Si(001) contacted by TiAl, with Sr segregated at the interface was studied in ML-r²SCAN, where its interfacial energy equals 0.45 J/m2.
InAlAs₂(001) contacted by Nb₃Se₄ was studied in ML-r²SCAN, where its interfacial energy equals 0.77 J/m2.